Surrogate-model predictions

1. monoclinic HfO2 in No. 14, nitrogen-vacancy pair (N_O–V_Hf): ML-HSE06 (remark: shallow levels aren't counted) transition level above valence band (+3/+1) 1.93 eV